Machine-learning estimates, not calculations

When YNi₂(100)/RuS₂(100) is calculated with ML-predicted r2SCAN+rVV10 (remark: this method failed a lab check: work of separation), the work of separation (WoS) is 2.5 J/m2.

We ran ML-predicted r2SCAN+rVV10 on ZrRh₃(111)/SrPd₅(0001) and found that its work of separation (WoS) is 4.1 J/m2.

When Cu(111) in contact with OsO₂(101) (rutile type) is calculated with ML-predicted r2SCAN+rVV10 (remark: this method has passed no lab check, and failed one on pairs that react), the interfacial cleavage energy is 1.8 J/m2.

We ran ML-predicted r2SCAN+rVV10 on C2/m Ni3Sn4(100) on P42/mcm AgTaF6(001) (remark: this method failed a lab check: work of separation) and found that its work of separation (WoS) is 1.2 J/m2.

We ran ML-predicted r2SCAN+rVV10 on Ta(110)/La₂TiO₅(100) (remark: this method failed a lab check: work of separation) and found that its work of separation (WoS) is 2 J/m2.

We ran ML-predicted r2SCAN+rVV10 on Zr(101̄1)/BiTaO₄(100) (remark: this method failed a lab check: work of separation) and found that its work of separation (WoS) is 3.6 J/m2.

We ran ML-predicted r2SCAN+rVV10 on TiAl(101)/Sn(110) and found that its work of separation (WoS) is 2 J/m2.

When ZnSnF₆(011̄2)/MgTiO₃(011̄2) is calculated with ML-predicted r2SCAN+rVV10, the work of separation (WoS) is 1.2 J/m2.

We ran ML-predicted r2SCAN+rVV10 on Mg(0001) in contact with LiCl(110) (rock salt type) (remark: this method failed a lab check: a work of adhesion's change between two substrates) and found that its interfacial cleavage energy is 0.3 J/m2.

When TiB₂(0001)/Zr₃Si(100) is calculated with ML-predicted r2SCAN+rVV10, the work of separation (WoS) is 5.1 J/m2.

We ran ML-predicted r2SCAN+rVV10 on Y(0001) in contact with Si-terminated Ti₃SiC₂(0001) (312 MAX type) (remark: this method has passed no lab check, and failed one on pairs that react) and found that its interfacial cleavage energy is 3.8 J/m2.

When HfRu(110)/K₂SnCl₆(110) is calculated with ML-predicted r2SCAN+rVV10 (remark: this method failed a lab check: work of separation), the work of separation (WoS) is 1.7 J/m2.

We ran ML-predicted r2SCAN+rVV10 on Pm-3m NbIr3(110) on P4/mmm NbIr(110) and found that its work of separation (WoS) is 5.9 J/m2.

We ran ML-predicted r2SCAN+rVV10 on HfMo₂(100)/TiN(100) and found that its work of separation (WoS) is 2.7 J/m2.

We ran ML-predicted r2SCAN+rVV10 on Co₂MnGe(100)/YIr₂(100) and found that its work of separation (WoS) is 4 J/m2.

We ran ML-predicted r2SCAN+rVV10 on Nb₆C₅(110)/Ta₂C(0001) and found that its work of separation (WoS) is 4.5 J/m2.